Rough figures, taken from calculations and perturbed at random

At the approximate HSE06 level, a Nb_Hf substitution next to the oxygen vacancy in monoclinic HfO2 shows a binding energy (positive if they attract) (Nb_Hf(-1) + v_O(0) → Nb_Hf–v_O(-1)) of 0.35 eV.